Estimates, from a fitted model

# ML-estimated band-gap energy [eV]; ML-estimated bulk modulus K [GPa]; ML-estimated atomic volume [Å³/atom]; ML-estimated melting temperature T_m [K]; ML-estimated thermal conductivity [W/(m K)]
Ca$_{0.85}$Sr$_{0.15}$AgP: 0.9, 71, 20, 1506, 1.67
CsErO$_{10}$Te$_{4}$: 3.5, 38.1, 17.4, 1139, 1.00
CsZnGaSe3 (Cmcm): 2.8, 22.6, 30, 1157, 0.92
O$_{7}$Si$_{2}$SrZn$_{2}$: 5.5, 95, 13.2, 1653, 2.37
CaN$_{7}$Pt$_{4}$Y: 0.8, 188, 12.5, 1581, 13.2
Ga$_{3}$K$_{2}$NaSe$_{6}$: 2.6, 25.0, 27, 1019, 1.18
Eu$_{0.5}$Sr$_{0.5}$S: 2.0, 55, 27, 2106, 2.82
K0.75Rb0.25Ag2SbS3: 2.1, 24.2, 25, 813, 0.319
Ba2As0.99Sb1.01S5: 2.0, 30.3, 28, 1118, 0.71
Os$_{2}$P$_{3}$: 1.0, 230, 14.5, 1822, 19.1
O$_{8}$RbRhTe$_{3}$: 2.4, 34.1, 16.4, 1067, 1.28
Be$_{2}$H$_{3}$La$_{3}$O$_{5}$: 4.0, 98, 11.6, 1674, 4.26
Al$_{4}$NiTe$_{7}$: 1.0, 29.7, 29, 1142, 1.71
CuGa$_{0.72}$In$_{0.28}$Se$_{2}$: 1.4, 63, 22, 1246, 3.32
CsYbGa2S5: 2.6, 32.8, 25, 1402, 1.44
Al$_{2}$Bi$_{3}$ClSe$_{7}$: 1.1, 36.0, 27, 1026, 0.51